Formula & Space group & Theory & Bulk modulus [GPa] \\
\hline
trigonal ZrTeSe & P3m1 & ML-r2SCAN+rVV10 & 29.3 \\